Estimates, from a fitted model

Similarly, the ML-estimated C44 of CeRe is 37 GPa. Similarly, the ML-estimated C44 of Zn0.19Fe0.81O is 50 GPa.